Surrogate-model predictions

| crystal | symmetry | case | theory | remark | result |
|---|---|---|---|---|---|
| α-Al2O3 | R-3c | Ga_Al-Fe_Al complex | estimated DFT-HSE06 | shallow levels aren't counted | transition level above valence band (+2/+1) 0.51 eV |
| GaSb | - | F_i-Zn_Ga complex | surrogate DFT-HSE06 | - | binding energy (positive if they attract) (Zn_Ga(-1) + F_i(+1) → Zn_Ga–F_i(0)) 0.28 eV |
| monoclinic HfO2 | P21/c | B on Hf's site next to Si on Hf's site | ML-estimated DFT-HSE06 | shallow levels aren't counted | transition level above valence band (-3/-4) 5.56 eV |
| GaN | - | N_i-Y_Ga complex | estimated DFT-HSE06 | shallow levels aren't counted | transition level above valence band (0/-1) 2.41 eV |
| ordered Hf0.5Zr0.5O2 | Pc | Y_Hf-Na_Zr complex, an ordered alloy | surrogate DFT-HSE06 | - | binding energy (positive if they attract) (Na_Zr(-1) + Y_Hf(-1) → Na_Zr–Y_Hf(-2)) 0.09 eV |
| ZnTe | F-43m | La on Zn's site next to Mg on Zn's site | surrogate DFT-HSE06 | - | binding energy (positive if they attract) (La_Zn(+1) + Mg_Zn(0) → La_Zn–Mg_Zn(+1)) 0.07 eV |
| low quartz (SiO2) | - | K_i-Sn_Si complex | ML-predicted DFT-HSE06 | - | binding energy (positive if they attract) (Fermi level at the valence band's top) 0.22 eV |
| molybdenite (MoS2) | P63/mmc | Ni_i-W_Mo complex | ML-predicted DFT-HSE06 | - | binding energy (positive if they attract) (W_Mo(0) + Ni_i(0) → W_Mo–Ni_i(0)) -0.05 eV |
| AlN | - | W_Al-Li_Al complex | ML-predicted DFT-HSE06 | - | binding energy (positive if they attract) (Li_Al(-2) + W_Al(0) → Li_Al–W_Al(-2)) 0.28 eV |
| C | Fd-3m | Va_C-mediated Se_C diffusion, diamond-cubic, +2 charge state | surrogate DFT-HSE06 | - | migration barrier 9.32 eV |
| YF3 | Pnma | Va_F-mediated S_F diffusion, orthorhombic, +2 charge state | ML-estimated DFT-HSE06 | - | migration barrier 1.19 eV |
| monoclinic ZrO2 | - | Cr_i-Lu_Zr complex | surrogate DFT-HSE06 | shallow levels aren't counted | transition level above valence band (0/-1) 4.17 eV |
| HfSiO4 | I41/amd | P migration by the vacancy mechanism, zircon-type, on O's site, paired with a vacancy of O, charge +1 | surrogate DFT-r2SCAN | - | migration barrier 2.48 eV |
| rutile SnO2 | P42/mnm | Li on Sn's site next to N on O's site | surrogate DFT-HSE06 | - | binding energy (positive if they attract) (Li_Sn(-3) + N_O(0) → Li_Sn–N_O(-3)) -0.01 eV |
| β-Ga2O3 | C2/m | Cl_i-I_O complex | ML-predicted DFT-HSE06 | - | binding energy (positive if they attract) (I_O(+1) + Cl_i(+1) → I_O–Cl_i(+2)) -0.18 eV |
| ZrSiO4 | I41/amd | Ge on Zr's site next to Sc on Zr's site | surrogate DFT-HSE06 | - | binding energy (positive if they attract) (Ge_Zr(+1) + Sc_Zr(0) → Ge_Zr–Sc_Zr(+1)) 0.14 eV |
| GaAs | - | F_i-Si_Ga complex | ML-DFT-HSE06 | - | binding energy (positive if they attract) (between neutral defects) 1.74 eV |
| SiC | P63mc | Fe_i migration, 4H, +3 charge state | ML-DFT-HSE06 | - | migration barrier 2.88 eV |
| ZnGaInO4 | P2/m | Zn_In-Se_O complex, an ordered alloy | ML-estimated DFT-HSE06 | shallow levels aren't counted | transition level above valence band (+5/+3) 0.1 eV |
| zinc blende Si0.5Ge0.5 | - | defect pair of a vacant Ge site and a vanadium-on-Si substitution, an ordered alloy | surrogate DFT-HSE06 | - | binding energy (positive if they attract) (vanadium_Si(0) + v_Ge(0) → vanadium_Si–v_Ge(0)) 1.25 eV |
| romarchite (SnO) | - | Fe_i-Cu_i complex | ML-predicted DFT-HSE06 | - | binding energy (positive if they attract) (Cu_i(+1) + Fe_i(0) → Cu_i–Fe_i(+1)) 0.29 eV |
| ordered In0.5Ga0.5As | P-4m2 | Li_i migration, ordered zinc-blende, +1 charge state | estimated DFT-HSE06 | - | migration barrier 0.46 eV |
| Si2N2O | Cmc21 | P_O-Cd_Si complex | ML-predicted DFT-HSE06 | - | binding energy (positive if they attract) (Fermi level at the conduction band's bottom) -1.24 eV |
| beta-Si3N4 | P63/m | Te on N's site next to Zr on Si's site | ML-estimated DFT-HSE06 | shallow levels aren't counted | transition level above valence band (-1/-2) 5.37 eV |
| cubic Y2O3 | - | Mo_Y-Ag_Y complex | estimated DFT-HSE06 | shallow levels aren't counted | transition level above valence band (0/-1) 3.12 eV |
| zinc-blende InP | F-43m | Be on In's site next to Si on P's site | ML-predicted DFT-HSE06 | shallow levels aren't counted | transition level above valence band (+2/+1) 0.12 eV |
| rutile TiO2 | P42/mnm | C_i-Al_Ti complex | ML-DFT-HSE06 | - | binding energy (positive if they attract) (between neutral defects) 2.81 eV |
| ZnO | - | Va_Zn-mediated Ge_Zn diffusion, neutral | surrogate DFT-r2SCAN | - | migration barrier 1.69 eV |
| Ge | - | In_Ge-Au_Ge complex | surrogate DFT-HSE06 | - | binding energy (positive if they attract) (Au_Ge(0) + In_Ge(-1) → Au_Ge–In_Ge(-1)) 0.65 eV |
| A-La2O3 | - | O_i-Co_i complex | surrogate DFT-HSE06 | shallow levels aren't counted | transition level above valence band (-1/-2) 4.34 eV |
| rhombohedral perovskite AlLaO3 | - | S_O-Fe_La complex | ML-DFT-HSE06 | - | binding energy (positive if they attract) (Fe_La(-2) + S_O(0) → Fe_La–S_O(-2)) 0.99 eV |